Estimated by a model fitted to DFT

compound & functional & remark & separation work [J/m^2] \\
\hline
Fm-3m TaC(100) on P212121 Ag2SiO3(001) & estimated r2SCAN+rVV10 & this method failed a lab check: work of separation & 1.82 \\
Pm-3m AuZn(100) on P4/nmm BaHCl(001) & estimated r2SCAN+rVV10 & this method failed a lab check: work of separation & 0.46 \\
tetragonal BPO$_4$ (100) with a bcc W (100) overlayer & estimated r2SCAN+rVV10 & this method failed a lab check: work of separation & 1.02 \\
tetragonal Bi$_2$OS$_2$ (001) with a trigonal AgScSe$_2$ (10$\bar{1}$0) overlayer & estimated r2SCAN+rVV10 & - & 0.49 \\